Estimates, from a fitted model

ML-estimated melting point [kelvins]:
Rb9Ge4 = 733
Cs3CeI6 = 915
YPd = 1695
Y2Al17 = 1170
Ca6Zn3ClF21 = 1108
CoB2 = 1745
Ba2Br5 = 980
LuCrC2 = 2421
As12S (R-3m) = 743
BaAl2GeS6 = 1323
ZnAg2GeSe4 = 1082
KAl2 = 911
Cs3CeBr6 = 984
CaZn = 930
WN3 (P6_3/mmc) = 1184
indium trichloride = 681
Sb4O7 = 1163
RbP2Se6 = 692
Nd(NiSi3)4 (Im-3) = 1510
HoMg2 = 1160
CoI1.98F0.02 (P-3m1) = 776
Lu26Ru8C9 = 1806
RbLuF4 = 1308
EuBeGe4Bi12Se25 = 967
Ca6P2BrN7 = 1880
Ti0.4Zr0.6O2.051H0.102 = 1948
In0.1Nd1.9MgSe4 = 1633
DyCe6Cl12N3 = 1377
CeGa2Au4 = 1152
Cr1.3Ni2.7 = 1601
HfCu6S6 = 1308